Surrogate-model predictions

ML-r2SCAN+rVV10 predicts that Al(100) [Fm$\bar{3}$m] grown on SnS$_{2}$(0001) [P$\bar{3}$m1] (remark: this method failed a lab check: work of separation) has an ideal work of separation (W$_{sep}$) of 1.64 J m-2.